Calculated results with some random noise added

## c-diindium trioxide, Hf_In-N_O complex
approximate HSE results
transition level below conduction band (+1/0): 1.67 eV

## beta-Ga2O3 [C2/m], Li on Ga's site next to Si on Ga's site
approximate HSE results
transition level below conduction band (+1/0): 2.49 eV

## HfZrO4 [Pc], Al on Zr's site next to Ga on Hf's site, an ordered alloy
approximate HSE results
remark: the host may rearrange around Al_Zr–Ga_Hf(0)
transition level below conduction band (0/-2): 4.05 eV

## magnesium monoxide [Fm-3m, No. 225], F_O-Ti_Mg complex
approximate HSE results
transition level below conduction band (+2/+1): 2.33 eV

## α-aluminum(III) oxide, Si_Al-V_Al complex
approximate HSE results
remark: Si_Al–v_Al can rearrange into a lower defect
transition level below conduction band (0/-1): 6.24 eV

## wurtzite gallium mononitride [P6_3mc, No. 186], P_N-Sc_Ga complex
approximate HSE results
transition level below conduction band (+1/0): 2.53 eV

## zircon-type hafnium(IV) silicate, N_O-N_O complex
approximate HSE results
transition level below conduction band (0/-2): 3.72 eV